Rough figures, taken from calculations and perturbed at random.

Note that the approximate HSE binding energy (energy cost of separating the pair) for neutral defects for the Ta–H complex (Ta<sub>Hf</sub>–H<sub>i</sub>) in monoclinic hafnium oxide is 2.54 eV.
Estimated binding energy (energy cost of separating the pair) for neutral defects for As on Si's site next to N on C's site in 4H-SiC (P63mc) (approximate HSE): about 1.62 eV.
For the Sc–H complex (Sc<sub>Ga</sub>–H<sub>i</sub>) in wurtzite gallium nitride (P6<sub>3</sub>mc, No. 186), we find the approximate HSE binding energy (energy cost of separating the pair) for neutral defects to be 0.1 eV.
The approximate HSE prediction for the binding energy (energy cost of separating the pair) for neutral defects of Be on In's site next to Mg on In's site in zinc-blende InP (F-43m) is 0.6 eV.
The approximate HSE binding energy (energy cost of separating the pair) for neutral defects for the vacancy–H complex (V<sub>Ca</sub>–H<sub>i</sub>) in CaF<sub>2</sub> (calcium fluoride) (Fm-3m, No. 225) (remark: the host may rearrange around v_Ca(0)) is 6.63 eV.
According to approximate HSE, the binding energy (energy cost of separating the pair) for neutral defects for the Mn–vacancy complex (Mn<sub>Ga</sub>–V<sub>N</sub>) in hexagonal gallium nitride equals 2.6 eV.
The predicted binding energy (energy cost of separating the pair) for neutral defects for O on As's site next to Te on As's site in zinc-blende AlAs (F-43m) (remark: the host may rearrange around O_As–Te_As(0)), using approximate HSE, is 1.71 eV.
For the C–Hf complex (C<sub>Si</sub>–Hf<sub>Si</sub>) in α-quartz silica (remark: C_Si–Hf_Si can rearrange into a lower defect), we find the approximate HSE binding energy (energy cost of separating the pair) for neutral defects to be 0.91 eV.
For the binding energy (energy cost of separating the pair) for neutral defects of the Hf–Hf complex (Hf<sub>Al</sub>–Hf<sub>Al</sub>) in wurtzite aluminum nitride, approximate HSE yields 0.95 eV.
If approximate HSE is used for the N–Si complex (N<sub>O</sub>–Si<sub>Ge</sub>) in quartz-type germanium dioxide, the resulting binding energy (energy cost of separating the pair) for neutral defects is about -0.29 eV.
